Machine-learning estimates, not calculations

1. diamond-cubic germanium [Fd-3m], Mn-Bi pair (Mn(i)–Bi(Ge)): ML-HSE06 binding energy (energy cost of separating the pair) for (Bi(Ge)-Mn(i))^•• formed from Bi(Ge)^• + Mn(i)^• -0.09 eV
2. romarchite (tin(II) oxide), Mn-vacancy pair (Mn(i)–V(O)): ML-estimated HSE06 binding energy (energy cost of separating the pair) for (V(O)-Mn(i))^••• formed from V(O)^• + Mn(i)^•• 0.93 eV
3. monoclinic HfO2 [P21/c], In on Hf's site next to La on Hf's site: ML-HSE06 binding energy (energy cost of separating the pair) for Fermi energy at the conduction band edge -0.06 eV
4. low quartz (silicon(IV) oxide), F-Ba pair (F(O)–Ba(Si)): ML-predicted HSE06 binding energy (energy cost of separating the pair) for (Ba(Si)-F(O))^× formed from Ba(Si)′ + F(O)^• 3.51 eV
5. ordered Hf0.5Zr0.5O2 [Pc], Ta-C pair (Ta(Hf)–C(Zr)), atomically ordered alloy: ML-predicted HSE06 binding energy (energy cost of separating the pair) for (C(Zr)-Ta(Hf))′′′′′ formed from C(Zr)′′′′ + Ta(Hf)′ 0.77 eV
6. beta-trisilicon tetranitride, K-B pair (K(Si)–B(Si)): ML-predicted HSE06 binding energy (energy cost of separating the pair) for Fermi energy at the valence band edge 1.66 eV
7. wurtzite aluminium nitride [P6_3mc], La-Ga pair (La(Al)–Ga(Al)): surrogate HSE06 binding energy (energy cost of separating the pair) for (Ga(Al)-La(Al))^× formed from Ga(Al)^× + La(Al)^× 0.02 eV
8. 2H-tungsten(IV) sulfide [P6_3/mmc], Co-Nb pair (Co(i)–Nb(W)): surrogate HSE06 binding energy (energy cost of separating the pair) for Fermi energy at the valence band edge 0.59 eV
9. monoclinic zirconium(IV) oxide [P2_1/c], F-Be pair (F(O)–Be(Zr)): ML-HSE06 binding energy (energy cost of separating the pair) for (Be(Zr)-F(O))^• formed from Be(Zr)^× + F(O)^• 0.57 eV
10. zinc-blende carborundum, C-Au pair (C(Si)–Au(C)): ML-predicted HSE06 binding energy (energy cost of separating the pair) for (Au(C)-C(Si))′ formed from Au(C)′ + C(Si)^× 2.04 eV
11. zinc-blende Si0.5Ge0.5, H-Co pair (H(i)–Co(i)), atomically ordered alloy: ML-predicted HSE06 binding energy (energy cost of separating the pair) for (Co(i)-H(i))^× formed from Co(i)^• + H(i)′ 0.85 eV
12. wurtzite gallium mononitride [P6_3mc], Mn-Mg pair (Mn(i)–Mg(Ga)): estimated HSE06 binding energy (energy cost of separating the pair) for (Mg(Ga)-Mn(i))′ formed from Mg(Ga)′ + Mn(i)^× 0.35 eV
13. bixbyite In2O3 [Ia-3], Na on In's site next to Sb on In's site: ML-HSE06 binding energy (energy cost of separating the pair) for (Na(In)-Sb(In))^× formed from Na(In)′′ + Sb(In)^•• 1.71 eV
14. α-quartz GeO2 [P3121], Zr on Ge's site next to interstitial Na: ML-predicted HSE06 binding energy (energy cost of separating the pair) for (Zr(Ge)-Na(i))′ formed from Zr(Ge)^× + Na(i)′ 0.59 eV
15. monoclinic gallium sesquioxide, Sn-B pair (Sn(Ga)–B(Ga)): ML-HSE06 binding energy (energy cost of separating the pair) for (B(Ga)-Sn(Ga))^•• formed from B(Ga)^• + Sn(Ga)^• -0.2 eV
16. zinc-blende aluminium arsenide, Li-Ca pair (Li(i)–Ca(Al)): surrogate HSE06 binding energy (energy cost of separating the pair) for neutral pair from neutral constituents 2.45 eV